We used a machine-learned model to estimate what the named method would give for every value below; these are not calculations or measurements. Some random noise has been added.

In the case of Ag(111) on Ti<sub>5</sub>Si<sub>3</sub>(10-10) with 13.9 atoms/nm² of boron between them (remark: this method has passed no lab check, and failed one on pairs that react), the relaxed work of separation (cost per unit area of detaching the film, with the impurity on the more favourable face) from estimated r²SCAN+rVV10 is about 1.98 J/m^2.
System: an interstitial manganese atom where PtIn<sub>2</sub> meets Si(100) (remark: an idealized interface); functional: estimated DFT (r2SCAN); segregation energy (minimum dopant energy over interface sites minus its energy within the semiconductor): -2.1 eV.
Estimated DFT (r2SCAN) | indium at a site normally held by Si at the plane of contact between Rh and Si(100) (remark: an idealized interface) | interface segregation energy (lowest-energy interface site minus semiconductor bulk site) | about -1.2 eV
Note that the estimated r²SCAN+rVV10 impurity-modified work of separation for Pd(001) on MgO(110) with titanium at 1/3 monolayer coverage between them (remark: this method failed a lab check: a work of adhesion's change between two substrates) is 2.64 J/m^2.
Estimated hybrid DFT (HSE06) binding energy of the complex (positive = bound) for neutral pair from neutral constituents for a vacancy of Sb next to Cr on Ga's site in zinc-blende GaSb (F-43m): 0.8 eV.
For an interface holding nitrogen at an areal density of 11.9 nm^-2 between Ru(0001) and SrO(001) (remark: this method failed a lab check: a work of adhesion's change between two substrates), the estimated r²SCAN+rVV10 relaxed work of adhesion is 0.7 J/m^2.
Method: estimated DFT (r2SCAN); property: relaxed work of separation (impurity left on the energetically preferred surface); structure: the Cu(111)/RuO<sub>2</sub>(110) interface after the addition of fluorine at an areal density of 11.5 nm^-2 (remark: not checked against measurements); value: 1.2 J/m^2.
